Formula & Space group & System & Theory & Remark & Result \\
\hline
MgBa₃O₄ & Pmc2₁ & - & ML-r²SCAN & - & estimated band gap 2.89 eV \\
ZnFe2O4 & Imma & (110) surface, from the bulk band edges & ML-HSE06 & - & ionization energy 6.47 eV \\
HfMg₂O₄ & C2/m & Nb incorporated on the Hf sublattice & ML-DD-RSH-CAM & further charges may be stable & transition level above valence band (+1/0) 4.32 eV \\
La₈O₈Te₃Se (111) surface & P4/mmm & from the bulk band edges & ML-HSE06 & - & ionization energy 4.17 eV \\
Zn₆TiSc (213̄1) surface & P6̄m2 & - & an ML model of the study of adsorption in HSE06+D4 (starting from r²SCAN's structures) & - & adsorption energy of O by HSE06+D4 -2.17 eV \\
Ge₀.₇₃Sn₀.₁₈Ga₀.₀₉Ox glass & - & - & ML-r²SCAN+rVV10 & a learned potential made the glass & density 4.32 g/cm³ \\
Zn₇Mn₅Ba₆O₂₃ & P6₃/mmc & - & ML-r²SCAN & - & static dielectric constant 17.3 \\
PbNa₂S₂ & P3̄ & Br incorporated on the S sublattice & ML-HSE06 & further charges may be stable & transition level above valence band (0/-1) 2.30 eV \\